Crystal & Space group & Functional & Elastic tensor component C33 [GPa] \\
\hline
BaMoON2 & C222_1 & ML-r²SCAN & 219 \\
SmCoB5O10 & P2_1/c & ML-r2SCAN+U & 282 \\
CuAu3Zn4 & P4/mmm & ML-r²SCAN & 136 \\
K2Pt3S4 & Fddd & ML-r²SCAN & 39 \\
Pt5Cu4Ag & P1 & ML-r²SCAN & 283 \\
TbCoNb & P4_2/mmc & ML-r²SCAN & 155 \\
Nb3MoIr4 & P2/m & ML-r²SCAN & 479 \\
Sc5Ag & Cmmm & ML-r²SCAN & 91 \\
Sc2Ti2Ir3 & R-3m & ML-r²SCAN & 231 \\
Ga15Ni4Rh2 & P-4 & ML-r²SCAN & 179 \\
Sr2MnIn2 & Immm & ML-r²SCAN & 61 \\
Ca2ScCu23Si2 & Cm & ML-r²SCAN & 190 \\
Hg(YF4)F & C2/c & ML-r²SCAN & 142 \\
BaCo4Sn6 & I-42m & ML-r²SCAN & 185 \\
La5Sn4P4Rh8 & R3m & ML-r²SCAN & 179 \\
La4ScAs2Te & P2/m & ML-r2SCAN+rVV10 & 88 \\
Y3CSe3 & P2_1/m & ML-r²SCAN & 108 \\
K2CaSnTe4 & I-42m & ML-r2SCAN+rVV10 & 37 \\
BaSr9Ca3Cu6 & Pm & ML-r²SCAN & 26 \\
Mn4NbSiB2 & I4/mcm & ML-r²SCAN & 309 \\
OsSbS & P2_1/c & ML-r²SCAN & 319 \\
Y5SiPo5 & C2/m & ML-r2SCAN+rVV10 & 106 \\
KHTeO4 & P2_1/c & ML-r²SCAN & 62 \\
Mg2ZrScIn10SnPd & P4mm & ML-r²SCAN & 95 \\
LaRhZn & Imma & ML-r²SCAN & 138 \\
Zn3NiPd3Pt2 & Fmmm & ML-r²SCAN & 228 \\
PdGeS3 & C2/m & ML-r2SCAN+rVV10 & 45 \\
RhPd2Au & R-3m & ML-r²SCAN & 269 \\
Ba2Au3Al4Ge & P-4m2 & ML-r²SCAN & 100 \\
Ta8Ga2GeAs6 & R3 & ML-r²SCAN & 277 \\
tantalum monoxide & P6_3/mmc & ML-r²SCAN & 482 \\
lanthanum trifluoride & Pnma & ML-r²SCAN & 157 \\